{"formula": "MgZn₂N₂", "sg": "P4̄2₁m, tetragonal", "xc": "ML-r2SCANh", "high-frequency dielectric constant": 6.30}
{"formula": "a-Ta-Si-Ti-O (cation ratio Ta:Si:Ti = 73:21:6)", "xc": "ML-r2SCAN+rVV10", "remark": "a learned potential made the glass", "ΔE_form [eV/atom]": -3.02}
{"formula": "Ruddlesden-Popper Ba₂ZrS₄ (001) surface", "case": "from the bulk band edges", "xc": "ML-DFT-HSE06", "ionization potential [eV]": 4.93}
{"formula": "CsTa₃Se₆", "sg": "P6̄2m, hexagonal", "xc": "ML-GW (G₀W₀@HSE06)", "estimated band-gap energy [eV]": 0.50}
{"formula": "Ge0.875Sn0.125/Si0.75Ge0.25 on GaAs(110)", "xc": "ML-HSE06 + SOC", "remark": "this method failed a lab check", "CBO (second layer relative to the first layer) [eV]": -0.10}
{"formula": "SiGe (75% Ge)–In₀.₂₅Al₀.₇₅As₀.₈₁₂₅P₀.₁₈₇₅ heterointerface (substrate: GaAs(001))", "xc": "ML-HSE06 + SOC", "remark": "this method failed a lab check", "VBO (first layer relative to the second layer) [eV]": 0.83}
{"formula": "β-Al₀.₂₅In₀.₂₅Ga₁.₅O₃–β-(Al₀.₆₂₅Ga₀.₃₇₅)₂O₃ heterointerface (substrate: β-Al₁.₅Ga₀.₅O₃(010))", "xc": "an ML model of a dielectric-dependent hybrid + SOC", "remark": "this method failed a lab check", "CBO (second layer relative to the first layer) [eV]": 1.48}
{"formula": "V₇Ni₆ (0001) surface", "sg": "R3̄m, rhombohedral", "xc": "ML-DFT-r2SCAN", "work function Φ [eV]": 4.34}
{"formula": "C2/m Hf2Te(001) on Pm-3m BaSnO3(100)", "xc": "ML-r2SCAN+rVV10 with HSE06 band edges", "remark": "this method failed a lab check", "electron Schottky barrier [eV]": -0.66}
{"formula": "KMgAlF₆", "sg": "Imma, orthorhombic", "xc": "ML-DFT-r2SCAN", "hole effective mass [m0]": 9.2}
{"formula": "ZrAl₇N₈", "sg": "Cm, monoclinic", "case": "missing N atom", "xc": "ML-DFT-HSE06", "remark": "further charges may be stable", "(+/0) defect level above the top of the valence band [eV]": 1.52}
{"formula": "K₂Er₂TiMnW₂O₁₂", "sg": "P2₁/m, monoclinic", "xc": "ML-DFT-HSE06", "remark": "4f levels left out", "estimated band-gap energy [eV]": 1.29}
{"formula": "Ca₂Sc₄Al₁₄Te₇Au₃", "sg": "P4mm, tetragonal", "xc": "ML-DFT-r2SCAN", "plasma energy ħω_p [eV]": 2.89}
{"formula": "Y₂ZnO₄ (201̄) surface", "sg": "C2/m, monoclinic", "case": "from the bulk band edges", "xc": "ML-DFT-r2SCAN", "ionization potential [eV]": 6.12}
{"formula": "Ni₅Pb₃Se₈O₂₈", "sg": "R3̄, rhombohedral", "xc": "ML-r2SCAN+U", "estimated band-gap energy [eV]": 3.84}
{"formula": "Sm₂ErAu₃In₄", "sg": "I4̄2d, tetragonal", "xc": "ML-DFT-r2SCAN", "B0 [GPa]": 82}
{"formula": "orthorhombic HfSi₂ (010) on a cubic Xe (111) substrate", "xc": "ML-r2SCAN+rVV10", "remark": "this method failed a lab check", "work of separation [J m⁻²]": 0.24}
{"formula": "Rb₁₅TlPbS₇Br₄₈", "sg": "Fm3̄m, cubic", "xc": "ML-r2SCAN+rVV10", "estimated band-gap energy [eV]": 1.25}
{"formula": "Sr₅Ti₂Fe₂RhO₁₃", "sg": "P4/mmm, tetragonal", "xc": "ML-r2SCAN+U", "remark": "without LO-TO splitting", "top zone-centre optical mode [1/cm]": 786}
{"formula": "Ge₈Ir", "sg": "I4/mmm, tetragonal", "xc": "ML-DFT-r2SCAN", "estimated band-gap energy [eV]": 0.00}
{"formula": "C₂₂H₃₀MgSb₄O₁₂", "sg": "P1̄, triclinic", "xc": "ML-r2SCAN+rVV10", "CBM effective mass [m0]": 5.1}
{"formula": "amorphous SiO₂/HfO₂ gate stack with 75% Nd–25% V oxide dipole layer", "xc": "ML-DFT-r2SCAN", "remark": "a learned potential made the glass; this method failed a lab check; the HfO2 is largely crystalline", "ΔVT [V]": -0.436}
{"formula": "Bi₂TeSe₂", "sg": "Pmc2₁, orthorhombic", "xc": "ML-r2SCAN+rVV10", "isotropic average of the lattice thermal conductivity tensor at room temperature without isotopic disorder (phonon Boltzmann equation, r2SCAN meta-GGA) [W/m-K]": 0.98}
{"formula": "LaGa₀.₂₅Sc₀.₇₅O₃–SrZrO₃ heterointerface (substrate: Ba₀.₅Sr₀.₅ZrO₃(001))", "xc": "an ML model of a dielectric-dependent hybrid + SOC", "remark": "this method failed a lab check", "VBO (first layer relative to the second layer) [eV]": 0.52}
{"formula": "cubic LaRu₂ (111)/hexagonal BN (0001) interface, fit 2", "xc": "ML-r2SCAN+rVV10 with HSE06 band edges", "remark": "this method failed a lab check", "electron Schottky barrier [eV]": 1.20}
{"formula": "La₂PdCuSi₂", "sg": "P6̄m2, hexagonal", "case": "Cu and La on each other's sites, charge: 0", "xc": "ML-DFT-r2SCAN", "ΔE for site exchange of a nearby atom pair [eV]": 3.83}
{"formula": "Rb₃DyV₂O₈", "sg": "P3̄m1, trigonal", "xc": "an ML model of an optimally tuned hybrid", "remark": "4f levels left out", "estimated band-gap energy [eV]": 6.31}
{"formula": "Zr₃NiSb₇", "sg": "Pnma, orthorhombic", "xc": "ML-DFT-r2SCAN", "heat of formation [eV/atom]": -0.54}
{"formula": "Ca (001)/SiC (101̄0) (4H structure) interface", "xc": "ML-r2SCAN+rVV10 with HSE06 band edges", "electron Schottky barrier [eV]": 1.74}
{"formula": "Ga2AlSbTe6", "sg": "P1", "xc": "ML-DFT-HSE06", "estimated band-gap energy [eV]": 1.41}
{"formula": "Tb2CdS4", "sg": "Pnma", "xc": "ML-HSEsol", "remark": "without LO-TO splitting", "top zone-centre optical mode [1/cm]": 360}
{"formula": "V(110) on SiO2(101) (α-cristobalite structure)", "xc": "ML-r2SCAN+rVV10 with HSE06 band edges", "electron Schottky barrier [eV]": 3.17}